{"compound": "Pnnm CaCl2(010) on Fd-3m LaRu2(100)", "method": "ML-r2SCAN+rVV10", "remark": "this method failed a lab check", "interface separation energy [J/m^2]": 0.95}
{"compound": "TiN(100)/SrN2O6(110)", "method": "ML-r2SCAN+rVV10 with HSE06 band edges", "remark": "this method failed a lab check", "barrier height Φ_Bn [eV]": 0.67}
{"compound": "MgTe0.125S0.875/In0.25Al0.25Ga0.5As0.6875Sb0.3125 on a (001) ZnSe substrate", "method": "ML-HSE06 + spin-orbit coupling", "remark": "this method failed a lab check", "band offset CBM(In0.25Al0.25Ga0.5As0.6875Sb0.3125) − CBM(MgS0.875Te0.125) [eV]": -0.35}
{"compound": "h-BN monolayer in contact with Ag(100)", "method": "ML-r2SCAN+rVV10 with HSE06 band edges", "remark": "this method failed a lab check", "barrier height Φ_Bn [eV]": 2.47}
{"compound": "orthorhombic Ca2CdAsP", "space_group": "#36", "method": "ML-HSE06", "clamped-ion dielectric permittivity ε(∞)": 8.5}
{"compound": "AlAu/amorphous HfO2 interface, with 2 O/nm² at the interface", "method": "ML-r2SCAN", "remark": "a learned potential made the glass", "unrelaxed interfacial separation energy per unit area [J/m^2]": 2.85}
{"compound": "largely disordered Y3Ta/amorphous HfO2 interface, with 7 O/nm² at the interface", "method": "ML-r2SCAN", "remark": "a learned potential made the glass; this method failed a lab check", "effective metal work function [eV]": 3.33}
{"compound": "MnGaIrO6", "space_group": "C2/c", "system": "(110) surface, from the bulk band edges", "method": "ML-r2SCAN", "IP [eV]": 6.45}
{"compound": "tetragonal GdZr6MoO16", "space_group": "#97", "method": "ML-r2SCANh", "clamped-ion dielectric permittivity ε(∞)": 4.84}
{"compound": "Na2GaIO6", "space_group": "P21/c", "method": "ML-r2SCAN", "mean κ_lat at 300 K with no phonon–isotope scattering (r2SCAN phonon BTE) [W/mK]": 5.3}
{"compound": "a-Si0.79Al0.21O0.6N0.863", "method": "ML-r2SCAN+rVV10", "remark": "a learned potential made the glass", "energy of formation from the elements [eV per atom]": -1.81}
{"compound": "La4YTm2Si5", "space_group": "P2/m", "method": "ML-r2SCAN", "average linear thermal expansivity at T = 300 K [10⁻⁶/K]": 9.4}
{"compound": "orthorhombic Hf8O15", "space_group": "#44", "method": "ML-r2SCAN", "predicted E_gap [eV]": 1.45}
{"compound": "CuAu(101)/MoB(110)", "method": "ML-r2SCAN+rVV10", "remark": "this method failed a lab check", "work of interfacial separation per unit area [J/m^2]": 2.86}
{"compound": "tetragonal ordered In0.5Ga0.5P", "space_group": "#115", "system": "oxygen substituting for phosphorus (O_{P})", "method": "an ML model of the study of a defect (r2SCAN, against HSE06's band edges)", "remark": "further charges may be stable", "mid-gap defect formation energy in the most favourable chemical-potential limit [eV]": 1.74}
{"compound": "TiAl(101) on Ga2O3(01−12) (corundum structure)", "method": "ML-r2SCAN+rVV10 with HSE06 band edges", "barrier height Φ_Bn [eV]": 0.51}